Estimates for ideal, clean interfaces

TaS2(0001) on a TeO3(11-20) substrate was studied in surrogate r²SCAN+rVV10 (remark: this method failed a lab check: work of separation), where its work per unit area to separate the interface into two free surfaces equals 1.02 J/m^2.

Within surrogate r²SCAN+rVV10, TaTe4(100) on a TaN(11-20) [P-62m] substrate is found to have a work per unit area to separate the interface into two free surfaces of 0.44 J/m^2.

Within surrogate r²SCAN+rVV10, Ti3AlC(100) on a Fe3Al(110) substrate is found to have a work per unit area to separate the interface into two free surfaces of 3.81 J/m^2.

Y(0001)/LiCl(001) (rock salt type) was studied in surrogate r²SCAN+rVV10 (remark: this method failed a lab check: a work of adhesion's change between two substrates), where its reversible work per unit area to separate the interface into two free surfaces equals 0.45 J/m^2.

Within surrogate r²SCAN+rVV10, AlN(11-20) on a Sr3BiN(100) substrate is found to have a work per unit area to separate the interface into two free surfaces of 1.48 J/m^2.

Sn(100) on a TlCl(110) substrate was studied in surrogate r²SCAN+rVV10 (remark: this method failed a lab check: work of separation), where its work per unit area to separate the interface into two free surfaces equals 0.41 J/m^2.

P63/mcm Hf5Ge3(10-10) on F-43m AlAs(100) was studied in surrogate r²SCAN+rVV10 (remark: this method failed a lab check: work of separation), where its work per unit area to separate the interface into two free surfaces equals 2.72 J/m^2.

Ce(001)/BeO(11−20) (wurtzite type) was studied in surrogate r²SCAN+rVV10 (remark: this method failed a lab check: a work of adhesion's change between two substrates), where its reversible work per unit area to separate the interface into two free surfaces equals 1.27 J/m^2.